# A fitted model's guesses for known or invented materials (not calculations)

Ga0.625In0.375As/InSb0.25P0.75 heterojunction, (001) orientation, at the in-plane lattice constant of InP by ML-HSE06+SOC (remark: this method failed a lab check) => electron barrier from the first layer into the second 0.21 eV
monoclinic K2Rh2SnO6 in C2/m, no. 12, native O interstitial (O_i) by ML-HSE06 (remark: further charges may be stable) => transition level above valence band (+1/0) 0.49 eV
orthorhombic MgNi2Bi4 in Cmcm, no. 63 by ML-r2SCAN+rVV10 => plasma frequency 3.66 eV
cubic Y4SnBi3 in Pm-3m, no. 221 by ML-r2SCAN+rVV10 => bulk modulus 60 GPa
tetragonal KS2O4 in P42/mnm, no. 136 by ML-r2SCAN => hole mass 7.7 m_e
BCT-zinc monoxide, substitutional Cu impurity at the Zn site (Cu_Zn) by ML-HSE06 (remark: further charges may be stable) => transition level above valence band (+1/0) 0.33 eV
orthorhombic RaCrF5 in P212121, no. 19 by ML-r2SCAN+U => formation energy -3.60 eV per atom
triclinic Ag2VO2(AsO4) in P-1, no. 2, substitutional Si impurity at the vanadium site (Si_V) by ML-r2SCAN with HSE06 band edges (remark: further charges may be stable) => transition level above valence band (0/-1) 1.29 eV